Estimates, from a fitted model

Table. ML-estimated Debye characteristic temperature [K].
Sr2Y(CuO2)4 (Cmmm) | 383
Hf2SnO | 238
CoSiTe3 | 206
Ti6W6C | 370
Ti3Si0.3Ge0.7C2 | 730
VBi | 204
Ba0.2K0.8BiO3 | 318
YRh4Si4 | 459